Values estimated by a neural network for possibly hypothetical materials

formula, symmetry, method, formation energy from the elements [eV atom⁻¹]
As1 S1 Se1, "C2, No. 5", ML-r²SCAN, -0.09
Ni1 Rh3 Sb4, "Pm, No. 6", ML-r²SCAN, -0.46
Cs1 Ga1 Se5 Zn3, "P2₁2₁2₁, No. 19", ML-r²SCAN+rVV10, -0.91
Cr2 F12 K1 Tl3 V2, "P-4m2, No. 115", ML-HSE06+D3, -2.62
Cr3 Mn1 Se8 Tl2, "R-3m, No. 166", ML-r²SCAN, -0.66
At1 Na1 Ni2 O6, "R3, No. 146", ML-r²SCAN+U, -0.97
Gd1 Pt1 Sn1, "P-62m, No. 189", ML-r²SCAN, -1.15
Ir1 Sr3 Zn3, "Pbca, No. 61", ML-r²SCAN, -0.29
In1 O2 Ta1, "Pmm2, No. 25", ML-r²SCAN, -2.11
Hf1 Se5 Te1 V2, "Cc, No. 9", ML-r²SCANh, -1.04
Cd1 Cs2 S4 Zr1, "Fddd, No. 70", ML-r²SCAN+rVV10, -1.48
Ag6 O8 Te1, "R-3, No. 148", ML-r²SCAN+rVV10, -0.39